These calculated values have been blurred a little, so none is exact

approximate HSE06 gives a defect pair of a silicon substitutional on hafnium and a lutetium substitutional on hafnium in baddeleyite-type hafnium oxide (remark: the host may rearrange around Lu_Hf–Si_Hf(+1)) a (+/0) CTL above the VBM of 0.36 eV.
approximate HSE06 predicts that a defect pair of interstitial carbon and an arsenic substitutional on silicon in 4H-silicon carbide has a pair binding energy for As<sub>Si</sub> (q = +1) + C<sub>i</sub> (q = +2) -> (As<sub>Si</sub>–C<sub>i</sub>) (q = +3) (positive if bound) of -1.48 eV.